Machine-learning estimates, not calculations

Formula	System	Method	Remark	Transition level ε(+/-) measured down from the CBM [eV]
romarchite (tin monoxide)	Hf–Sc defect pair (Hf_Sn–Sc_Sn)	ML-HSE06	shallow levels aren't counted	0.34